Compound & Space group & Functional & Remark & Predicted direct band gap [eV] \\
\hline
Zn6AlRhO9 & P63/mmc & ML-r2SCAN+U & - & 1.37 \\
DyBO$_{3}$ & #62 & ML-HSE06 & 4f levels left out & 6.90 \\